However they are worded, all statements below give machine-learned estimates of the named method's results, not calculations or measurements. Some random noise has been added.

Our ML-estimated HSE06 estimate of the pair binding energy (energy of the isolated neutral defects minus that of the neutral pair) for an extra Al atom between lattice sites immediately neighbouring Mg on the Hf sublattice in HfSiO4 (I41/amd) is 8.5 eV.
The short answer is that the ML-estimated HSE06 association energy (energy released on pairing, with all species neutral) for the nearest-neighbour configuration of Sn occupying one Al site and the Sc interstitial in AlAs (F-43m) is 0.11 eV.
For the pair binding energy for a single S atom replacing O in the first coordination shell of Cr at a site normally held by Al in θ-Al2O3 (remark: all defects neutral), the ML-estimated HSE06 value is 1.2 eV.
As for the N-on-O substitution in the first coordination shell of the Be-on-Al substitution in Al2O3 (C2/m), the pair dissociation energy (energy needed to split the neutral pair into isolated neutral defects) with ML-estimated HSE06 comes out at 1.0 eV.
This section concerns a single C interstitial as a nearest neighbour of a single La atom replacing Ca in fluorite CaF2, whose binding energy (drop in energy from two distant neutral defects to one neutral pair) in ML-estimated HSE06 is about 4.4 eV.
[ML-estimated HSE06] The pair stabilization energy (energy saved by combining two neutral defects into a neutral complex) for SnO2 (P42/mnm) containing interstitial Al and the Br_O substitutional defect as nearest neighbours is -0.7 eV.
ML-estimated HSE06 predicts the pair binding energy (energy of the isolated neutral defects minus that of the neutral pair) for a defect pair in rutile SnO2 with H on the O sublattice next to a single Ga atom replacing Sn to be 1.15 eV.
